Machine-learning estimates, not calculations

- film of NiSi(001) on LuRh2(100): estimated r²SCAN+rVV10 work of separation 4.3 J/m²
- film of LaPd3(100) on Si(110): estimated r²SCAN+rVV10 (remark: this method failed a lab check: work of separation) work of separation 3.68 J/m²
- film of LaZn(110) on HfPdSn(110): estimated r²SCAN+rVV10 (remark: this method failed a lab check: work of separation) work of separation 2.63 J/m²
- film of Cs(110) on Ru(10-11): estimated r²SCAN+rVV10 work of separation 1.22 J/m²
- film of Ti2AlN(0001) on RbBr(100): estimated r²SCAN+rVV10 (remark: this method failed a lab check: work of separation) work of separation 0.44 J/m²
- Fm-3m LaS(100) on Immm Na2PtO2(010): estimated r²SCAN+rVV10 (remark: this method failed a lab check: work of separation) work of separation 1.01 J/m²
- film of tetragonal PbTiO3(100) on BaSrTi2O6(110) [perovskite (100)]: estimated r²SCAN+rVV10 work of separation 2.64 J/m²
- film of Zr(10-11) on Te(10-10): estimated r²SCAN+rVV10 (remark: this method failed a lab check: work of separation) work of separation 3.02 J/m²
- film of Y4C5(010) on CuS(0001): estimated r²SCAN+rVV10 work of separation 3.95 J/m²
- film of body-centered cubic W(111) on AuSn4(001): estimated r²SCAN+rVV10 work of separation 3.01 J/m²
- film of Ba2PCl(10-14) on PbTe(100): estimated r²SCAN+rVV10 work of separation 0.89 J/m²
- film of YGe(010) on LaNi2(110): estimated r²SCAN+rVV10 work of separation 2.46 J/m²
- film of IrO2(100) on ZnF2(110): estimated r²SCAN+rVV10 (remark: this method failed a lab check: work of separation) work of separation 1.75 J/m²
- film of trigonal La2O3(0001) on InGaO3(0001): estimated r²SCAN+rVV10 work of separation 1.2 J/m²
- film of AgGaTe2(103) on Ga4GeO8(001): estimated r²SCAN+rVV10 work of separation 0.5 J/m²
- Ta-ended TaN(0001) (tungsten carbide structure)–Pt3Sn(111) interface: estimated r²SCAN+rVV10 (remark: this method has passed no lab check, and failed one on pairs that react) work of separation 5.47 J/m²